compound  space group  system  theory  remark  (+/0) charge transition level above the VBM [eV]
C20H14ClNO3  P-1  Cl vacancy  ML-r2SCAN with HSE06 band edges  further charges may be stable  0.8
MoCu2Se4  P-42m  Mo_i  ML-DFT-HSE06  further charges may be stable  1.1
Au2CuF8  P2_1/c  Cl_F  ML-r2SCAN with HSE06 band edges  further charges may be stable  0.7
N  Fd-3m  Li_i  ML-DFT-HSE06  further charges may be stable  6.6